A fitted model's guesses for materials that may not exist (not first-principles results):

[ML-r2SCAN+rVV10] film of rhombohedral BaGeF₆(11-20) on cubic PaAs(100) (remark: this method failed a lab check): interfacial work of separation = 0.7 J/m²
[ML-r2SCAN+rVV10] film of SiO₂(101) [P4₁2₁2] on TiO₂(100) [P4₂/mnm], fit 2 (remark: this method failed a lab check): interfacial work of separation = 2.1 J/m²
[ML-r2SCAN+rVV10] film of hexagonal Sc₅Si₃(10-10) on orthorhombic TlF(100) (remark: this method failed a lab check): interfacial work of separation = 1.2 J/m²
[ML-r2SCAN+rVV10] film of cubic CoSi₂(110) on monoclinic Ag₂ZnSiS₄(010) (remark: this method failed a lab check): interfacial work of separation = 1.1 J/m²
[ML-r2SCAN+rVV10] film of cubic LiGa(110) on orthorhombic RuSb₂(110) (remark: this method failed a lab check): interfacial work of separation = 1.5 J/m²
[ML-r2SCAN+rVV10] I4/mmm Ba2ZrO4(001) on Pnnm CaBr2(110), fit 2 (remark: this method failed a lab check): interfacial work of separation = 0.2 J/m²
[ML-r2SCAN+rVV10] film of rhombohedral KDyS₂(0001) on tetragonal Cu₂ZnSnSe₄(100) (remark: this method failed a lab check): interfacial work of separation = 0.3 J/m²
[ML-r2SCAN+rVV10] Imma BaAg2(112) on F-43m BN(110) (remark: this method failed a lab check): interfacial work of separation = 0.8 J/m²